Estimates for ideal, clean interfaces

When R-3m HgIn (10-14) deposited on Pnma SrCO3 (001) is calculated with surrogate r2SCAN+rVV10 (remark: this method failed a lab check: work of separation), the interface separation energy is 0.48 J m-2.
We ran surrogate r2SCAN+rVV10 on P2_1/m MoTe2 (001) deposited on I4/m CsAgO (110) (remark: this method failed a lab check: work of separation) and found that its interface separation energy is 0.4 J m-2.
We ran surrogate r2SCAN+rVV10 on I-42d CuAlTe2(110) on Fm-3m RbH(110) and found that its interface separation energy is 1.07 J m-2.
We ran surrogate r2SCAN+rVV10 on Pm-3m YPt3 (110) deposited on P-4m2 AlInAs2 (100) [zincblende (110)] (remark: this method failed a lab check: work of separation) and found that its interface separation energy is 3 J m-2.
When I4/mmm Sr3Ti2O7(001) on P63mc PbI2(0001) [4H polytype] is calculated with surrogate r2SCAN+rVV10, the interface separation energy is 0.25 J m-2.
When Pmmn RuB2 (110) deposited on P4/nmm BiOI (001) is calculated with surrogate r2SCAN+rVV10 (remark: this method failed a lab check: work of separation), the interface separation energy is 0.36 J m-2.
We ran surrogate r2SCAN+rVV10 on Cmcm ScGe (010) deposited on I4/mmm In (101) and found that its interface separation energy is 1.38 J m-2.
When P6_3/mmc Hf (0001) deposited on Fd-3m NdMg2 (111) is calculated with surrogate r2SCAN+rVV10, the interface separation energy is 2.68 J m-2.
We ran surrogate r2SCAN+rVV10 on I4/mcm CuAl2(110) on Pnma SrCaGe(001) (remark: this method failed a lab check: work of separation) and found that its interface separation energy is 1.72 J m-2.
When P6_3/mmc Er (10-10) deposited on P6_3/mmc Re (0001) is calculated with surrogate r2SCAN+rVV10, the interface separation energy is 3.85 J m-2.
When Fm-3m HfO2 (110) deposited on I23 Bi12SiO20 (110) is calculated with surrogate r2SCAN+rVV10, the interface separation energy is 1.56 J m-2.
When Fm-3m PtSn2 (111) deposited on I4/mmm In (110) is calculated with surrogate r2SCAN+rVV10, the interface separation energy is 1.09 J m-2.
We ran surrogate r2SCAN+rVV10 on the TiAl-terminated Ti3AlC (111) (antiperovskite structure)–Na (110) interface (remark: this method has passed no lab check, and failed one on pairs that react) and found that its work of interfacial separation per unit area is 1.21 J m-2.
We ran surrogate r2SCAN+rVV10 on the Sr-terminated SrZrO3 (101) (orthorhombic perovskite structure)–Cd (0001) interface (remark: this method failed a lab check: a work of adhesion's change between two substrates) and found that its work of interfacial separation per unit area is 0.67 J m-2.
We ran surrogate r2SCAN+rVV10 on Fm-3m Ni (100) deposited on Pnna BiTaO4 (100) (remark: this method failed a lab check: work of separation) and found that its interface separation energy is 1.92 J m-2.
When Im-3m W (110) deposited on I4/mmm La2O2Te (103) is calculated with surrogate r2SCAN+rVV10 (remark: this method failed a lab check: work of separation), the interface separation energy is 1.53 J m-2.